Approximate values from a learned model for possibly hypothetical materials (not calculations).

We ran ML-DFT (r2SCAN) on Sr$_2$ZrAl$_3$ in R-3m and found that its ε″ (interband, 2 eV) is 17.7. We ran ML-DFT (r2SCAN) on Zr$_3$Pt$_{20}$B$_6$ in Fm-3m and found that its ε″ (interband, 2 eV) is 23.3.